Estimates, from a fitted model

The ML-estimated atomic volume Ω of Pb₉Bi₈S₂₁ is roughly 26 Å³.
BaK2Be2F8 (R-3m) shows an ML-estimated c-axis length of around 18.06 Å.
MnTi shows an ML-estimated bulk modulus of around 152 GPa.
At room temperature, NiTaSi has an ML-estimated characteristic Debye temperature of 440 K.
Y₆Ba₈OF₃₂ is characterized by an ML-estimated bulk modulus B of 90 GPa.
The ML-estimated θ_D of Li₂SiIr lies near 320 kelvin.
VAlNd₃S₇    ML-estimated highest zone-center phonon frequency    458 cm⁻¹
The ML-estimated coefficient of thermal conductivity of Ga₂NaP₂HO₈ [P1̄, no. 2] is usually quoted as 2.22 W/(m K).
The ML-estimated band-gap energy of Fe₃V₆Li₂S₃O₂₂ is close to 1.82 eV.
Q: What is the ML-estimated direct band-gap energy of MgLu₂O₄?
A: 6.2 eV.
The ML-estimated C12 of IrMn2Nb is of order 153 GPa.
ML-estimated band-gap energy of Cu₁.₂₂₂Ga₄.₄₀₈₉Al₀.₇₇₈₁Se₇.₅₉₁ at 300 K: 2.26 eV